Estimates, from a fitted model

For each compound: ML-estimated band gap [electronvolts]; ML-estimated polycrystalline shear modulus [GPa]; ML-estimated melting point T_m [kelvin]; ML-estimated bulk modulus [GPa]; ML-estimated ΔH_f [eV/atom]
KNd0.99Tm0.01Os2O6 = 0.09, 62, 1697, 159, -1.9
copper gallium chromium oxide (CuGa₀.₃Cr₀.₇O₂) = 2.9, 61, 1825, 164, -1.7
rubidium iron oxide (Rb₃FeO₂) = 1.6, 10.9, 1028, 30.6, -1.3
MgH9C2O4Cl2 = 6.8, 9.2, 467, 16.1, -1.0
Fm-3m Sr2ZnCrO6 = 1.6, 47.2, 1580, 137, -2.4
Rb₃Nb₉(WO₈)₄ = 2.3, 67, 1715, 140, -2.6
ordered RbSn₀.₅Si₀.₅Br₃ = 2.3, 6.2, 583, 12.9, -1.3
NaCo0.9Ni0.1PO4 = 3.9, 37.2, 1256, 70, -2.2
cadmium manganese sulfide (Cd₀.₉₈Mn₀.₀₂S) = 2.5, 17.4, 1624, 61, -0.78
PbTe₀.₉₂I₀.₀₈ = 0.32, 22.0, 1141, 39.0, -0.37
sodium tantalum gallium sulfide (NaTaGa₄S₉) = 2.6, 18.1, 1222, 33.8, -1.0
zinc beryllium oxide (Zn₀.₆Be₀.₄O) = 4.6, 71, 1925, 162, -2.3
Sr4Li3C7N13 = 4.3, 23.8, 1279, 58, -0.70
potassium lithium dysprosium bromide (K₂LiDyBr₆) = 5.4, 8.8, 905, 16.9, -2.1
EuSnSe₄Hg = 1.8, 15.6, 1070, 33.6, -0.9
RbNbW₀.₈Se₁.₂O₇ = 3.4, 29.2, 1208, 43.0, -2.0
Mg2AgAlTe4 = 2.4, 14.6, 1210, 41.9, -0.73
rubidium indium niobium sulfide (RbInNb₂S₇) = 1.8, 14.8, 1168, 24.4, -1.0
Fe₂GeSe₄ = 0.58, 21.1, 1104, 40.6, -0.38
lanthanum iridium selenide (La₂Ir₂Se₇) = 0.72, 35.3, 1593, 82, -1.2
MgCu2Si0.96Te0.04S4 = 3.2, 28.4, 1308, 86, -0.9
cesium dysprosium silver telluride (Cs₅Dy₆Ag₉Te₁₆) = 1.3, 15.3, 1241, 27.4, -1.0
Sb₁.₉₈Ag₀.₀₂S₃ = 1.7, 15.7, 815, 27.1, -0.28
Ge₀.₈₇Sn₀.₁₃Te = 0.61, 18.5, 821, 35.0, -0.22
Ca₀.₀₁Hg₂.₉₉NiNb₂O₉ = 2.8, 45.4, 1377, 134, -1.7
Zn₂GeSe₄ = 2.1, 24.8, 1233, 44.7, -0.64
Cc CdAg₄Si₂S₇ = 2.5, 16.4, 1128, 55, -0.54
RbAsWO₆ = 3.5, 39.4, 1259, 65, -2.0
CoRh2O3.68S0.32 = 1.6, 57, 1676, 184, -1.1
Rb₀.₉K₀.₁YSnSe₄ = 1.9, 12.1, 1171, 21.6, -1.3
NiGe4P4 = 0.9, 56, 1004, 89, -0.24
CuAlS1Te1 = 2.6, 29.6, 1324, 72, -0.70